Machine-learning estimates for materials that may not exist (not first-principles results)

| Crystal | Symmetry | Method | Result |
|---|---|---|---|
| Cr3Mn2O7 | Cmc21 | ML-r2SCAN | spontaneous magnetization 0.003 T |
| orthorhombic Ca₂Au | Pnnm | ML-r2SCAN | interband ε2 at 5 eV 4.05 |